| formula | theory | remark | estimated Tauc optical gap [eV] |
|---|---|---|---|
| amorphous As59Ca30Co11 oxide | ML-r2SCAN with HSE06's shift | a learned potential made the glass; this method failed a lab check | 4.48 |
| amorphous Ge37Se53S10 | ML-r2SCAN with HSE06's shift | a learned potential made the glass; this method failed a lab check | 1.45 |
| amorphous Y2O3-B2O3-CaO-La2O3 (29.7 mol% Y2O3, 28.8 mol% B2O3 and 11 mol% La2O3, balance CaO) | ML-r2SCAN with HSE06's shift | a learned potential made the glass; this method failed a lab check | 5.84 |
| amorphous Te77N23 | ML-r2SCAN with HSE06's shift | a learned potential made the glass; this method failed a lab check | 0.74 |
| amorphous B64Al36 oxynitride with 12% N | ML-r2SCAN with HSE06's shift | a learned potential made the glass; this method failed a lab check | 6.03 |
| amorphous ZrO2-SiO2-TiO2-SnO2 (19 mol% SiO2, 16 mol% TiO2 and 15 mol% SnO2, balance ZrO2) | ML-r2SCAN with HSE06's shift | a learned potential made the glass; this method failed a lab check | 4.41 |
| amorphous HfO2-SiO2-Ta2O5-ZrO2 (26.2 mol% SiO2, 8.4 mol% ZrO2 and 4.7 mol% Ta2O5, balance HfO2) | ML-r2SCAN with HSE06's shift | a learned potential made the glass; this method failed a lab check | 5.28 |
| amorphous S36Te27Se22Ge15 | ML-r2SCAN with HSE06's shift | a learned potential made the glass; this method failed a lab check | 1.16 |
| amorphous Ti70Cu30 oxynitride with 38% N | ML-r2SCAN with HSE06's shift | a learned potential made the glass; this method failed a lab check | 2.90 |
| amorphous Ge36S34P21Se9 | ML-r2SCAN with HSE06's shift | a learned potential made the glass; this method failed a lab check | 1.16 |
| amorphous SiO2-Al2O3-P2O5 (29.3 mol% Al2O3 and 13.6 mol% P2O5, balance SiO2) | ML-r2SCAN with HSE06's shift | a learned potential made the glass; this method failed a lab check | 6.82 |
| amorphous P2O5/B2O3-doped SiO2 (15.2 mol% P2O5 and 6.7 mol% B2O3) | ML-r2SCAN with HSE06's shift | a learned potential made the glass; this method failed a lab check | 7.84 |
| amorphous Y2O3-doped P2O5 (22 mol% Y2O3) | ML-r2SCAN with HSE06's shift | a learned potential made the glass; this method failed a lab check | 7.23 |
| amorphous Hf48Lu40Ni12 oxynitride with 13% N | ML-r2SCAN with HSE06's shift | a learned potential made the glass; this method failed a lab check | 3.96 |
| amorphous Li51Si38Cu11 oxide | ML-r2SCAN with HSE06's shift | a learned potential made the glass; this method failed a lab check | 4.83 |
| amorphous Ta44Zr31Se25 | ML-r2SCAN with HSE06's shift | a learned potential made the glass; this method failed a lab check | 2.74 |
| amorphous Se51As35Sb14 | ML-r2SCAN with HSE06's shift | a learned potential made the glass; this method failed a lab check | 1.36 |
| amorphous Te74Ti15P11 | ML-r2SCAN with HSE06's shift | a learned potential made the glass; this method failed a lab check | 0.73 |
| amorphous B2O3/Al2O3/La2O3-doped SiO2 (10.1 mol% B2O3, 6.5 mol% Al2O3 and 1.8 mol% La2O3) | ML-r2SCAN with HSE06's shift | a learned potential made the glass; this method failed a lab check | 7.04 |
| amorphous SiO2-doped Al2O3 (9.5 mol% SiO2) | ML-r2SCAN with HSE06's shift | a learned potential made the glass; this method failed a lab check | 5.60 |
| amorphous Si53Ti35B12 oxide | ML-r2SCAN with HSE06's shift | a learned potential made the glass; this method failed a lab check | 4.70 |
| amorphous Ge50Sb35Te15 | ML-r2SCAN with HSE06's shift | a learned potential made the glass; this method failed a lab check | 0.27 |
| amorphous Ta64P36 oxide | ML-r2SCAN with HSE06's shift | a learned potential made the glass; this method failed a lab check | 4.75 |
| amorphous In45Se48Ga7 | ML-r2SCAN with HSE06's shift | a learned potential made the glass; this method failed a lab check | 0.82 |